CsK2P (Fm-3m), P vacancy defect (VP) by ML-HSE06 hybrid DFT (remark: further charges may be stable) -> transition level ε(+/0) measured from the VBM 1.71 eV
BaAgSb (P6_3/mmc), Sr-for-Ag substitution (SrAg) by ML-HSE06 hybrid DFT (remark: further charges may be stable) -> transition level ε(+/0) measured from the VBM 0.47 eV
Mg2TeS (I-42d), Cr on Te's site by ML-r²SCAN+rVV10 with HSE06 band edges (remark: further charges may be stable) -> transition level ε(+/0) measured from the VBM 1.16 eV
Th3SbAs3 (P-4), As vacancy defect (VAs) by ML-r²SCAN+rVV10 with HSE06 band edges (remark: further charges may be stable) -> transition level ε(+/0) measured from the VBM 0.45 eV
Sn2ZrSe6 (P2_1/c), Sn interstitial (Sn_{i}) by ML-DD-RSH-CAM (remark: further charges may be stable) -> transition level ε(+/0) measured from the VBM 1.21 eV
BiSiTe3 (R-3), Br-for-Te substitution (BrTe) by ML-HSE06 hybrid DFT (remark: further charges may be stable) -> transition level ε(+/0) measured from the VBM 1.10 eV
MgBaSe2 (C2), Ba antisite on the Se site (BaSe) by ML-HSE06 hybrid DFT (remark: further charges may be stable) -> transition level ε(+/0) measured from the VBM 2.73 eV
Cu2SiO4 (P-1), O vacancy defect (VO) by ML-HSE06 hybrid DFT (remark: further charges may be stable) -> transition level ε(+/0) measured from the VBM 1.34 eV
Y3ScO6 (R-3), O vacancy defect (VO) by ML-HSE06 hybrid DFT (remark: further charges may be stable) -> transition level ε(+/0) measured from the VBM 4.25 eV
Ca3MgO4 (I-43m), N-for-O substitution (NO) by ML-HSE06 hybrid DFT (remark: further charges may be stable) -> transition level ε(+/0) measured from the VBM 1.28 eV
Na3Au5S4 (R-3m), Ba on Au's site by ML-r²SCAN+rVV10 with HSE06 band edges (remark: further charges may be stable) -> transition level ε(+/0) measured from the VBM 1.99 eV
Ba2CaSeO6 (Fm-3m), O vacancy by ML-r²SCAN with HSE06 band edges (remark: further charges may be stable) -> transition level ε(+/0) measured from the VBM 2.10 eV
argyrodite Ag8GeS6, interstitial H atom (H_{i}) by ML-r²SCAN with HSE06 band edges (remark: further charges may be stable) -> transition level ε(+/0) measured from the VBM 1.53 eV
Zr6V3Sn2O23 (Cmm2), O vacancy defect (Va_{O}) by ML-HSE06 hybrid DFT (remark: further charges may be stable) -> transition level ε(+/0) measured from the VBM 2.31 eV
Sc2WO6 (P42/mnm), C on O's site by ML-r²SCAN with HSE06 band edges (remark: further charges may be stable) -> transition level ε(+/0) measured from the VBM 2.57 eV
ZnO (Fm-3m), N-for-O substitution (NO) by ML-r²SCAN with HSE06 band edges (remark: further charges may be stable) -> transition level ε(+/0) measured from the VBM 0.82 eV
BaCuGeHS4 (P2_1), Ba interstitial (Ba_{i}) by ML-HSE06 hybrid DFT (remark: further charges may be stable) -> transition level ε(+/0) measured from the VBM 1.95 eV
Ca2Sn (Pnma), N on Sn's site by ML-DD-RSH-CAM (remark: further charges may be stable) -> transition level ε(+/0) measured from the VBM 0.15 eV
Bi2Y4Se9 (P-3c1), Se vacancy defect (VSe) by ML-HSE06 hybrid DFT (remark: further charges may be stable) -> transition level ε(+/0) measured from the VBM 1.40 eV
Ca2NF (Fd-3m), Sr-for-Ca substitution (SrCa) by ML-r²SCAN with HSE06 band edges (remark: further charges may be stable) -> transition level ε(+/0) measured from the VBM 0.55 eV
BeS (F-43m), interstitial H atom (H_{i}) by ML-r²SCAN with HSE06 band edges (remark: further charges may be stable) -> transition level ε(+/0) measured from the VBM 2.41 eV
Al4Sb3P (P-43m), P on Al's site by ML-DD-RSH-CAM (remark: further charges may be stable) -> transition level ε(+/0) measured from the VBM 0.90 eV
GaCrS3 (P31c), S antisite on the Cr site (SCr) by ML-HSE06 hybrid DFT (remark: further charges may be stable) -> transition level ε(+/0) measured from the VBM 0.68 eV
ZnSiN2 (Pna2_1), Al-for-Zn substitution (AlZn) by ML-HSE06 hybrid DFT (remark: further charges may be stable) -> transition level ε(+/0) measured from the VBM 4.80 eV
Mg2ZnO2S (Cmc2_1), Mg antisite on the Zn site (MgZn) by ML-r²SCAN with HSE06 band edges (remark: further charges may be stable) -> transition level ε(+/0) measured from the VBM 0.38 eV
La2TeO6 (P2_12_12_1), Cl-for-O substitution (ClO) by ML-DD-RSH-CAM (remark: further charges may be stable) -> transition level ε(+/0) measured from the VBM 4.65 eV
Ag3NbSe2Te2 (Cmm2), Nb vacancy by ML-r²SCAN+rVV10 with HSE06 band edges (remark: further charges may be stable) -> transition level ε(+/0) measured from the VBM 0.26 eV
BaMgBeTe3 (Cmcm), interstitial Te by ML-HSE06 hybrid DFT (remark: further charges may be stable) -> transition level ε(+/0) measured from the VBM 0.27 eV
AlSiAs4Te3 (P-3), Al interstitial (Al_{i}) by ML-DD-RSH-CAM (remark: further charges may be stable) -> transition level ε(+/0) measured from the VBM 1.45 eV
InSc7N8 (Imma), N on Sc's site by ML-HSE06 hybrid DFT (remark: further charges may be stable) -> transition level ε(+/0) measured from the VBM 0.72 eV
Ag4SiO4 (P4_2/n), interstitial H atom (H_{i}) by ML-r²SCAN with HSE06 band edges (remark: further charges may be stable) -> transition level ε(+/0) measured from the VBM 1.67 eV
Tl5Zn8In3TeSe15 (P1), Cd-for-Zn substitution (CdZn) by ML-HSE06 hybrid DFT (remark: further charges may be stable) -> transition level ε(+/0) measured from the VBM 0.01 eV